Values estimated by a neural network for possibly hypothetical materials (not calculations).

[ML-r2SCAN+rVV10] amorphous Sn42In41Ga17 oxide (remark: a learned potential made the glass): Young's modulus = 119 GPa
[ML-r2SCAN with HSE06 band edges] triclinic Mg9In14GeS32 [P1, no. 1], antimony dopant on a germanium site (remark: further charges may be stable): trap level E_t − E_v (1+/0) = 1.63 eV
[ML-r2SCAN with HSE06 band edges] orthorhombic Mg2SnSiP4 [I2_12_12_1, no. 24], phosphorus vacancy defect (remark: further charges may be stable): trap level E_t − E_v (1+/0) = 1.13 eV
[ML-r2SCAN meta-GGA] orthorhombic Rb2Mg5P4 [Cmcm, no. 63], temperature: 300: mean κ_lat at 300 K with no phonon–isotope scattering (r2SCAN phonon BTE) = 2.27 W m⁻¹ K⁻¹
[ML-r2SCAN meta-GGA] rhombohedral Ti2Nb2C3 [R-3m, no. 166]: electron-phonon resistivity at 300 K = 20.0 μΩ-cm
[ML-r2SCAN+rVV10] amorphous 70.4Al2O3-26.1HfO2-3.5Y2O3 (mol%) (remark: a learned potential made the glass): mass density (ρ) = 4.50 g cm⁻³
[ML-r2SCAN meta-GGA] Li2Be5NbN5 [Pcca]: B_0 = 193 GPa
[ML-r2SCAN meta-GGA] AgV3O8 [P-1]: valence-band hole effective mass = 4.5 m0
[ML-r2SCAN meta-GGA] orthorhombic NGO: B_0 = 190 GPa
[ML-r2SCAN meta-GGA] tetragonal LaBiNb2O8 [I-4m2, no. 119]: static dielectric constant = 33.6
[ML-r2SCAN+D3] amorphous Si28Te72 (remark: a learned potential made the glass): predicted band gap excluding tail states = 1.32 eV
[ML-r2SCAN meta-GGA] monoclinic ZnGaPO [P2, no. 3]: mean κ_lat at 300 K with no phonon–isotope scattering (r2SCAN phonon BTE) = 12.8 W m⁻¹ K⁻¹